# ML estimates

crystal; functional; remark; work per unit area to separate the interface without relaxation [J/m2]
interface between largely disordered CrHf and a-HfO2, interfacial oxygen 2 nm⁻²; ML-r2SCAN meta-GGA; a learned potential made the glass; 3.99
interface between TiRh and a-HfSiO4; ML-r2SCAN meta-GGA; a learned potential made the glass; 2.10